Approximate values: calculated results with some random noise added.

When the Zn-on-Al or Zn-on-Ga substitutional defect at the interface of Al0.25Ga0.75As on (001) GaAs (1.56×10¹⁴ per cm²) is treated with approximate r²SCAN, the partition energy E_part (in Al0.25Ga0.75As − in GaAs) is 0.06 eV.
Question: For Cl as an interstitial at the interface of In0.5Al0.5P on In0.5Ga0.5P(001) (1.55×10¹⁴ per cm²), what is the partition energy E_part (in In0.5Al0.5P − in In0.5Ga0.5P) in approximate HSE06? Answer: about -0.1 eV.
What does approximate r²SCAN give for the energy of transfer from bulk Si0.75Ge0.25 to bulk silicon of interstitial Br at the Si/Si0.75Ge0.25(001) interface (1.66×10¹⁴ per cm²) (remark: the alloy is an ordered stand-in)? about 0.03 eV.
Property: transfer energy from bulk Si to bulk Ge; system: carbon occupying Ge or Si lattice sites at the interface of germanium on (001)-oriented silicon (1.69×10¹⁴ per cm²); approximate r²SCAN value: 0.5 eV.
Here the partition energy E_part (in In0.5Al0.5As − in InP) for the Be-on-Al or Be-on-In substitutional defect at the interface of In0.5Al0.5As on (001) InP (1.43×10¹⁴ per cm²) is given by approximate HSE06 as -0.24 eV.
Evaluating the partition energy E_part (in In0.25Ga0.75N − in GaN) for the Al-on-Ga or Al-on-In substitutional defect at the interface of In0.25Ga0.75N on (0001) GaN (2.85×10¹⁴ per cm²) with approximate HSE06 gives -0.10 eV.
Based on approximate r²SCAN, the partition energy E_part (in Al0.5Ga0.5As − in GaAs) for the Fe-on-Al or Fe-on-Ga substitutional defect at the interface of Al0.5Ga0.5As on (001) GaAs (1.56×10¹⁴ per cm²) is estimated at -0.1 eV.
For nitrogen occupying Ge or Si lattice sites at the interface of germanium on (110)-oriented silicon (1.59×10¹⁴ per cm²) (remark: another sort of site lies lower), approximate r²SCAN gives the transfer energy from bulk Si to bulk Ge as 0.47 eV.
The table lists the approximate r²SCAN partition energy E_part (in In0.5Al0.5As − in In0.5Ga0.5As) for O incorporated on the As sublattice at the In0.5Al0.5As-on-In0.5Ga0.5As(001) interface (1.44×10¹⁴ per cm²) as about -0.9 eV.
Question: For the hydrogen interstitial at the interface between In0.5Ga0.5As and the InP(001) substrate (1.43×10¹⁴ per cm²), what is the partition energy E_part (in In0.5Ga0.5As − in InP) in approximate HSE06? Answer: about -0.1 eV.
For reference, the approximate HSE06 impurity energy in bulk Si0.5Ge0.5 relative to bulk silicon for substitutional Bi on Ge or Si sites at the Si0.5Ge0.5/Si(111) interface (1.95×10¹⁴ per cm²) (remark: the alloy is an ordered stand-in) is about -0.1 eV.
